Machine-learning estimates, not calculations

Formula, Symmetry, Case, Method, Remark, Result
cubic Ge (germanium), "Fd-3m, cubic", "vacancy-assisted diffusion of substitutional Se on Ge sites, diamond-cubic, +2 charge state", ML-predicted r2SCAN, -, migration barrier 1.46 eV
4H-carborundum, -, S atom occupying a C lattice site adjacent to Na at an interstitial site, estimated HSE06, shallow levels aren't counted, charge-state transition level (2+/3+) referenced to the VBM 1.91 eV